Neither calculated nor measured, every value below is a machine-learned model's estimate of what the named method would find. Some random noise has been added.

In the ML-predicted DFT (r2SCAN) description of C on the Si sublattice at the SiGe(001) face beneath a layer of LaCu2 (remark: an idealized interface), the interface segregation energy is about -1.5 eV.
We consider the Rh(111)/Ni2B(101) boundary decorated with 8.6 atoms/nm² of S (remark: this method has passed no lab check, and failed one on pairs that react), for which the ML-predicted r2SCAN+rVV10 relaxed interfacial work of separation is 2.0 J/m².
With the ML-predicted hybrid DFT (HSE06) functional, the association energy (positive = bound) for neutral defects for a nearest-neighbor Ni_Si–Ga_Si pair in diamond cubic silicon works out to 0.44 eV.
ML-predicted DFT (r2SCAN) puts the energy of segregation (dopant at the optimal interface site minus dopant in the semiconductor) for the PdSn3 (relaxed from COD 1536193)/Si(001) heterointerface hosting the Te-on-Si substitution (remark: an idealized interface) at -2.1 eV.
The ML-predicted hybrid DFT (HSE06) prediction for the binding energy of the complex (> 0 is attractive) for neutral pair from neutral constituents of a Pd interstitial defect neighboring a missing Zn atom in ZnTe (zinc telluride) is 3.2 eV.
At the ML-predicted DFT (r2SCAN) level, the best-site segregation energy for interstitial B at the a-Y0.6B0.4O1.5/Si(001) interface (remark: an idealized interface; a learned potential made the glass) is -1.4 eV.
ML-predicted hybrid DFT (HSE06) predicts the association energy (neutral pair from neutral constituents, energy released on pairing) for a complex of a F-on-Si substitution and an interstitial Sc atom (F_Si–Sc_i) in zinc-blende GeSi (F-43m, no. 216, an ordered alloy) to be 2.6 eV.
The ML-predicted hybrid DFT (HSE06) pair binding energy for neutral pair from neutral constituents (> 0 is attractive) for a substitutional S impurity at the Ge site complexed with a substitutional C impurity at the Ge site in zincblende Si₀.₅Ge₀.₅ (an ordered alloy) is about 0.8 eV.
The ML-predicted hybrid DFT (HSE06) binding energy (positive if they attract) (between neutral defects) for a Mn_Ge-Sb_Si pair in zinc-blende Si₀.₅Ge₀.₅ (chemically ordered alloy) is 1.5 eV.
The ML-predicted hybrid DFT (HSE06) data give the binding energy (neutral defects, positive means attraction) for a copper–nickel defect pair (Cu_i–Ni_Ge) in zinc-blende Si0.5Ge0.5 (F-43m, long-range-ordered alloy) as 1.5 eV.
